# Properties predicted by machine learning for known or invented materials

With ML-r²SCAN with HSE06 band edges, we obtain for the VNi$_3$/GaN(000$\bar{1}$) contact (remark: this method failed a lab check) an n-SBH of 1.00 eV.

With ML-r²SCAN with HSE06 band edges, we obtain for the RhIn/Si(110) contact, with interfacial Se (remark: this method failed a lab check) an n-SBH of 0.45 eV.

Calculations on the Sc$_3$RuC$_4$/AlP(110) contact with ML-r²SCAN with HSE06 band edges (remark: this method failed a lab check) yield an n-SBH of 0.48 eV.

With ML-r²SCAN with HSE06 band edges, we obtain for the Sc$_5$Si$_3$/c-BN(001) contact (remark: this method failed a lab check) an n-SBH of 3.20 eV.

Calculations on the Au$_3$Cu/Si(111) contact, with interfacial Sn with ML-r²SCAN with HSE06 band edges (remark: this method failed a lab check) yield an n-SBH of 0.65 eV.

With ML-r²SCAN with HSE06 band edges, we obtain for ZrGa2 on 3C-SiC(110) (remark: this method failed a lab check) an n-SBH of 0.61 eV.

With ML-r²SCAN with HSE06 band edges, we obtain for the CuAl$_2$/InAlAs$_2$(001) contact (remark: this method failed a lab check) an n-SBH of 0.48 eV.

With ML-r²SCAN with HSE06 band edges, we obtain for the ScSb/ZnO(000$\bar{1}$) contact (remark: this method failed a lab check) an n-SBH of 0.13 eV.

Calculations on the InBi/β-Ga$_2$O$_3$(010) contact with ML-r²SCAN with HSE06 band edges (remark: this method failed a lab check) yield an n-SBH of 0.85 eV.

Calculations on the YGa$_2$/AlN(10$\bar{1}$0) contact with ML-r²SCAN with HSE06 band edges (remark: this method failed a lab check) yield an n-SBH of 2.42 eV.

Calculations on TiPt8 on AlN(0001) with ML-r²SCAN with HSE06 band edges (remark: this method failed a lab check) yield an n-SBH of 3.41 eV.

With ML-r²SCAN with HSE06 band edges, we obtain for Hf5Ga3 on CdS(10-10) (remark: this method failed a lab check) an n-SBH of -0.02 eV.

With ML-r²SCAN with HSE06 band edges, we obtain for the Lu$_5$Si$_3$/InGaP$_2$(110) contact (remark: this method failed a lab check) an n-SBH of 0.70 eV.

With ML-r²SCAN with HSE06 band edges, we obtain for the Hf$_2$Pd/AlN(0001) contact (remark: this method failed a lab check) an n-SBH of 2.88 eV.

With ML-r²SCAN with HSE06 band edges, we obtain for the CaMg$_2$/Si(001) contact, with interfacial Ag (remark: this method failed a lab check) an n-SBH of 0.25 eV.

Calculations on the NbH$_2$/CdSe(0001) contact with ML-r²SCAN with HSE06 band edges (remark: this method failed a lab check) yield an n-SBH of -0.28 eV.

Calculations on the CrSi/Si(110) contact with ML-r²SCAN with HSE06 band edges (remark: this method failed a lab check) yield an n-SBH of 0.49 eV.

Calculations on AgZn on 4H-SiC(000-1) with ML-r²SCAN with HSE06 band edges (remark: this method failed a lab check) yield an n-SBH of 2.81 eV.

Calculations on the LaSi/AlP(001) contact with ML-r²SCAN with HSE06 band edges (remark: this method failed a lab check) yield an n-SBH of 0.35 eV.

Calculations on the ErPt$_3$/SiGe(110) contact with ML-r²SCAN with HSE06 band edges (remark: this method failed a lab check; 4f levels left out) yield an n-SBH of 0.80 eV.

Calculations on Pd3Sn on AlN(10-10) with ML-r²SCAN with HSE06 band edges (remark: this method failed a lab check) yield an n-SBH of 3.17 eV.

Calculations on the La$_5$Si$_3$/InAlAs$_2$(001) contact with ML-r²SCAN with HSE06 band edges (remark: this method failed a lab check) yield an n-SBH of 0.15 eV.

Calculations on the YRh$_5$/CdTe(001) contact with ML-r²SCAN with HSE06 band edges (remark: this method failed a lab check) yield an n-SBH of 0.26 eV.

With ML-r²SCAN with HSE06 band edges, we obtain for the MgEr/InAlAs$_2$(110) contact (remark: this method failed a lab check; 4f levels left out) an n-SBH of 0.31 eV.

With ML-r²SCAN with HSE06 band edges, we obtain for the TaIr/Ge(001) contact (remark: this method failed a lab check) an n-SBH of 0.53 eV.

With ML-r²SCAN with HSE06 band edges, we obtain for the ZrGe/InP(001) contact (remark: this method failed a lab check) an n-SBH of 0.31 eV.

Calculations on the C$_{49}$-TiSi$_2$/AlGaN$_2$(10$\bar{1}$0) contact with ML-r²SCAN with HSE06 band edges (remark: this method failed a lab check) yield an n-SBH of 1.33 eV.

Calculations on LaIr5 on BP(001) with ML-r²SCAN with HSE06 band edges (remark: this method failed a lab check) yield an n-SBH of 1.18 eV.

With ML-r²SCAN with HSE06 band edges, we obtain for the CrP$_2$/AlAs(001) contact (remark: this method failed a lab check) an n-SBH of 0.97 eV.

Calculations on the RuSb/O-terminated diamond(001) contact with ML-r²SCAN with HSE06 band edges (remark: this method failed a lab check) yield an n-SBH of 3.05 eV.

Calculations on the NiAs$_2$/β-Ga$_2$O$_3$(100) contact with ML-r²SCAN with HSE06 band edges (remark: this method failed a lab check) yield an n-SBH of 1.07 eV.

Calculations on the Pd$_2$B/GaN(000$\bar{1}$) contact with ML-r²SCAN with HSE06 band edges (remark: this method failed a lab check) yield an n-SBH of 0.80 eV.